Machine-learning estimates, not calculations

Formula & Case & Theory & Remark & Transition level ε(+1/0) measured from the VBM [eV] \\
\hline
diamond cubic silicon & Pt$_{Si}$-Mn$_{i}$ complex & ML-estimated HSE06 & shallow levels aren't counted & 0.67 \\
wurtzite aluminum nitride & Si$_{Al}$-Zn$_{Al}$ complex & surrogate HSE06 & shallow levels aren't counted & 0.41 \\